## TiOs on GaN(10-10)
ML-r2SCAN with HSE06 band edges results
remark: this method failed a lab check
electron injection barrier: 0.59 eV

## K2N4O2Se2·2H2O in P21/c
ML-r2SCAN+rVV10 results
electron effective mass: 2.47 m_0

## AlGaSb$_{2}$(001)–NbPd$_{3}$ interface
ML-r2SCAN with HSE06 band edges results
remark: this method failed a lab check
electron injection barrier: 0.52 eV

## crystalline Re3Lu on amorphous HfO2
ML-r2SCAN results
remark: a learned potential made the glass
unrelaxed work of separation: 3.96 J/m²

## amorphous Fe82B12C6
ML-r2SCAN results
remark: a learned potential made the glass
density (d): 7.39 g/cm3

## RuTi/a-SiO$_{2}$
ML-r2SCAN results
remark: a learned potential made the glass; this method failed a lab check
EWF: 3.91 eV

## AlInAs$_{2}$(112) [P$\bar{4}$m2] [zincblende (110)]/Si(110) [Fd$\bar{3}$m] heterojunction, coincidence cell 3
ML-r2SCAN+rVV10 with HSE06 band edges results
valence band offset of the film with respect to the substrate: -0.22 eV

## triclinic C$_{12}$H$_{10}$BrP$_{3}$O$_{2}$S in P$\bar{1}$
ML-r2SCAN+rVV10 results
estimated bandgap: 3.30 eV